# Estimates from a network trained on simulations for real and hypothetical materials (not calculations)

With ML-r²SCAN, we obtain for PPd3In2 in Pnma, #62 an absorption of a small sphere in water (700 to 1350 nm) of 5.2 μm²/μm³.
Calculations on SrHCl in P4/nmm with ML-r²SCAN yield a gap slope with pressure of -63 meV/GPa.
Calculations on PtIn2Au in Pmmn with ML-r²SCAN yield a volume of 21 Å³/atom.
With ML-GGA-PBEsol, we obtain for InCdAgS3 in C222, #21 a volume of 24 Å³/atom.
With ML-HSE06, we obtain for the (100) surface of BaSrWO5 in I4/m (from the bulk band edges) an electron affinity of 2.1 eV.
With ML-r²SCAN, we obtain for Zn3Ir2NiZrSc2 in Cm, #8 a permittivity at 633 nm (ε2) of 20.
With ML-r²SCAN, we obtain for Sc4MgCaS8 in R3m, #160 (at 300 K) a lattice thermal conductivity (c) of 5 W/(m K).
Calculations on Rb2CaCdAs2 in P-4m2 with ML-r2SCAN+rVV10 shifted to the HSE06 gap yield a birefringence at 589 nm of 0.16.
With ML-r²SCAN, we obtain for Ni2Fe4Hf2CaGe6 in P1, #1 a states at the Fermi level of 0.41 per eV per atom.
With ML-r²SCAN, we obtain for InMnAsO6 in P-31c, #163 a magnon bandwidth of 12 meV.
Calculations on CaKSiHS3 in R3m, #160 with ML-DD-r2SCANH with spin-orbit coupling yield an excess of the least direct gap over the band gap by DD-r2SCANH of 0.12 eV.
Calculations on Sc2TiB3Ru in I-4, #82 with ML-r²SCAN yield an elastic constant (C66) of 136 GPa.
Calculations on URb2S6 in P-3m1, #164 with ML-r2SCAN+U and HSE06 yield a highest polar longitudinal frequency of 464 cm-1.
Calculations on PoS2 in Pbca, #61 with ML-r2SCAN+rVV10 yield an estimated least direct gap of 1.2 eV.
With ML-r2SCAN shifted to the HSE06 gap, we obtain for ZnGa2SiO6 in I4/m an estimated onset above band gap of 0.39 eV.
With ML-r²SCAN, we obtain for SnLiPd4Ca2 in R-3m, #166 a lowest plasmon of 11 eV.
With ML-r2SCAN+U, we obtain for Ba2MnO4 in P21/c a Curie Weiss temperature of 3 K.
With ML-r²SCAN, we obtain for Al3CoSc2 in P63/mmc, #194 a largest atomic moment of 0.8 μB.
Calculations on V_Tl in ThTl2Se3 in P21/m, #11 (in the growth that favours it most) with ML-r2SCAN+rVV10 with HSE06 band edges (remark: further charges may be stable) yield a formation energy with Fermi level at valence band top (charge -1) of 0.9 eV.
With ML-r²SCAN, we obtain for Fe2WAl3 in Cmmm a log moment slope with log volume of 1.4.
With ML-r²SCAN, we obtain for GaFe2MgC in C2/m, #12 a volume of 13 Å³/atom.
Calculations on Cr3FeCo3F17 in C2 with ML-r2SCAN+U and HSE06 yield a strongest infrared line's intensity of 1685 km/mol.
Calculations on Ni2SbMo2Se3S in P3m1, #156 with ML-r²SCAN yield a transverse sound speed of 2.2 km/s.
With ML-r²SCAN, we obtain for Np2ScMgSe6 in R3, #146 a resistivity times mean free path along best axis of 181 ×10⁻¹⁶ Ω m².